# ML estimates for possibly hypothetical materials (not first-principles results)

With ML-r²SCAN, we obtain for Sc4AuC2 (space group Cmcm, no. 63) a formation energy of -0.64 eV per atom.
Calculations on HgAl4As4S (space group R3m, no. 160) with ML-HSE06+D3 yield a formation energy of -0.57 eV per atom.
Calculations on NaDyF4 (space group P1, no. 1) with ML-r²SCAN yield a formation energy of -3.89 eV per atom.
Calculations on Sc11Pt4Ga9 (space group Cmmm, no. 65) with ML-r²SCAN yield a formation energy of -0.90 eV per atom.
Calculations on La7TiNb24O72 (space group P1, no. 1) with ML-GGA-PBEsol yield a formation energy of -2.92 eV per atom.
With ML-r²SCAN+rVV10, we obtain for RhZn3As3 (space group C2/m, no. 12) a formation energy of -0.20 eV per atom.
With ML-r²SCAN, we obtain for Sc4Pt7Ge6 (space group Im-3m) a formation energy of -0.95 eV per atom.
Calculations on zirconium(IV) fluoride (space group I4_1/amd, no. 141) with ML-r²SCAN+rVV10 yield a formation energy of -3.92 eV per atom.
Calculations on C13H20FN3O2 (space group P-1, no. 2) with ML-r²SCAN+rVV10 yield a formation energy of -0.27 eV per atom.
Calculations on Ca3NiZn3 (space group C2/m) with ML-r²SCAN yield a formation energy of -0.23 eV per atom.
Calculations on Th24ZrSn7O64 (space group P-42m, no. 111) with ML-r²SCAN yield a formation energy of -3.54 eV per atom.
Calculations on Zn7GaPd8Rh12 (space group R3m, no. 160) with ML-r²SCAN yield a formation energy of -0.27 eV per atom.
With ML-r²SCAN, we obtain for BaSr2Sc6Zr6Sb6Hf3 (space group Pmmn, no. 59) a formation energy of -0.68 eV per atom.
Calculations on Na2PdTeS (space group Cm, no. 8) with ML-HSEsol yield a formation energy of -0.86 eV per atom.
With ML-r²SCAN+rVV10, we obtain for Na3Pb2TaS6 (space group C2/m, no. 12) a formation energy of -1.09 eV per atom.
Calculations on Rb3ThPu2S6 (space group C2/m, no. 12) with ML-r²SCAN+rVV10 yield a formation energy of -1.99 eV per atom.